{"formula": "Bi14S5O36", "sg": "C2", "case": "H_i center", "xc": "ML-HSE06", "remark": "further charges may be stable", "(0/1-) acceptor level above the valence band [eV]": 3.32}
{"formula": "CuRhO2", "sg": "R-3m", "case": "N_O center", "xc": "ML-r2SCAN with HSE06 band edges", "remark": "further charges may be stable", "(0/1-) acceptor level above the valence band [eV]": 1.02}
{"formula": "thulium orthoniobate (TmNbO4)", "sg": "P2/c", "case": "Nb_i center", "xc": "ML-r2SCAN with HSE06 band edges", "remark": "further charges may be stable; 4f levels left out", "(0/1-) acceptor level above the valence band [eV]": 4.17}
{"formula": "Bi4In2S9", "sg": "P-3c1", "case": "Mg_In center", "xc": "ML-HSE06", "remark": "further charges may be stable", "(0/1-) acceptor level above the valence band [eV]": 0.00}